# Surrogate-model predictions for materials that may not exist

HfAl$_2$Ge [#139] was studied in ML-r²SCAN (remark: without LO-TO splitting), where its highest zone-center phonon frequency equals 313 cm⁻¹.